Machine-learning estimates for known or invented materials.

Hf5Si3B (P63/mcm) | ML-r2SCAN | estimated band gap: 0.00 eV
a-Fe42P42Si16 | ML-r2SCAN (remark: a learned potential made the glass; the modulus is about 15% above a fully relaxed glass's) | Young's modulus: 160 GPa
C3H10Cl2N2O4 (P-1) | ML-HSE06, on the structure from r2SCAN+rVV10 | electronic permittivity in HSE06: 2.44
KCu2SiS4 (C2/m) | ML-r2SCAN+rVV10 | formation energy: -0.73 eV/atom
Ru(0001) on NaTaO3(010) | ML-r2SCAN+rVV10 (remark: this method failed a lab check) | work of separation: 0.74 J/m²
RbTlGa2S4 (Pn-3m) | ML-evGW0 | estimated band gap: 4.01 eV
SrNiCoF6 (P-31c), 300 K | ML-r2SCAN+U | isotopically pure lattice thermal conductivity: 3.7 W/(m K)
TaRe2SbO12 (P4/mbm) | ML-HSE06 | estimated band gap: 3.42 eV
(110) GeO2 surface (C2/c), from the bulk band edges | ML-r2SCAN | ionization potential: 8.90 eV
interface of InAsP (50% P) with GaAsP (56.25% P), pseudomorphic on Al0.25Ga0.75As(001) | ML-HSE06 + SOC (remark: this method failed a lab check) | electron barrier from the first layer into the second: 0.62 eV
MoPd (Pmma) | ML-r2SCAN | resistivity at 300 K: 17.9 μΩ cm
Sr4Zn3 (Immm) | ML-r2SCAN | formation energy: -0.13 eV/atom
interface of Na0.5Ag0.5TaO3 with Ba0.5Sr0.5TiO3, pseudomorphic on K0.5Na0.5Nb0.5Sb0.5O3(001) | an ML model of a dielectric-dependent hybrid + SOC (remark: this method failed a lab check) | electron barrier from the first layer into the second: -0.35 eV
Pd3Ge2 (Cmmm) | ML-r2SCAN | bulk modulus: 147 GPa
V3W6Mo2 (C2/m) | ML-r2SCAN | plasma frequency: 5.98 eV
GdSi2 on diamond(001) | ML-r2SCAN with HSE06 band edges (remark: this method failed a lab check; 4f levels left out) | electron barrier: 4.39 eV